Wherever a method is named below, the value is a machine-learned estimate of what it would give, not a calculation or measurement. Some random noise has been added.

In the ML-estimated r²SCAN description of a substitutional antimony atom at the Mo2C/Si(110) interface (remark: an idealized interface), the interface segregation energy is -0.91 eV.
For a system consisting of the Pd (fcc)/Ge(001) interface with silicon substituting for Ge (remark: an idealized interface), the ML-estimated r²SCAN energy of segregation (dopant at the optimal interface site minus dopant in the semiconductor) is about -0.1 eV.
Estimated dopant segregation energy (positive if the dopant prefers the semiconductor interior to every interface site) for selenium at a site normally held by Ge in the interfacial region of WSi2 (MoSi2 type)/Ge(110) (remark: an idealized interface) (ML-estimated r²SCAN): -2.1 eV.
The short answer is that the ML-estimated r²SCAN bulk-to-interface transfer energy (dopant energy at the best interface site minus that in the semiconductor) for molybdenum at an interstitial site at the interface between Hf and Si(110) (remark: an idealized interface) is -2.1 eV.
The ML-estimated r²SCAN prediction for the best-site segregation energy (interface minus semiconductor interior) of one sulfur atom in place of a host Si atom at the interface that Si(110) forms with Ti3Pd5 (relaxed from COD 1522190) (remark: an idealized interface) is -1.9 eV.
Applied to the CuTe/Si(110) heterointerface hosting one platinum atom in an interstitial position (remark: an idealized interface), ML-estimated r²SCAN gives the solute segregation energy (energy with the dopant at its preferred interface site less that with it in the semiconductor) as -1.65 eV.
For the Ta_i defect at the boundary between Si(110) and a film of Ag (fcc) (remark: an idealized interface), the ML-estimated r²SCAN dopant segregation energy (positive if the dopant prefers the semiconductor interior to every interface site) is -1.93 eV.
In ML-estimated r²SCAN, the dopant segregation energy (positive if the dopant prefers the semiconductor interior to every interface site) associated with an interstitial cobalt atom at the boundary between Si(001) and a film of Zr2Ag (remark: an idealized interface) is about -2.86 eV.
With the ML-estimated r²SCAN functional, the solute segregation energy (energy with the dopant at its preferred interface site less that with it in the semiconductor) for the scandium interstitial at the plane of contact between Al2Mg2O5 and Si(001) (remark: an idealized interface; a learned potential made the glass) works out to -2.0 eV.
Based on ML-estimated r²SCAN, the segregation energy (minimum dopant energy over interface sites minus its energy within the semiconductor) for an extra oxygen atom between lattice sites at the interface that Si(111) forms with Mg2La (remark: an idealized interface) is estimated at -1.70 eV.
The ML-estimated r²SCAN solute segregation energy (energy with the dopant at its preferred interface site less that with it in the semiconductor) for an extra hafnium atom between lattice sites where La5Si3 meets Ge(111) (remark: an idealized interface) is about -2.4 eV.
The ML-estimated r²SCAN functional places the segregation energy (best interface site versus semiconductor bulk, negative values favour pile-up) for an extra iron atom between lattice sites at the plane of contact between Zr5Ge3 and Si(001) (remark: an idealized interface) at -2.4 eV.
If ML-estimated r²SCAN is used for the Zn_i defect in the interfacial region of Rh2P (relaxed from COD 1539071)/SiGe(110) (remark: an idealized interface), the resulting interface segregation energy is -2.9 eV.
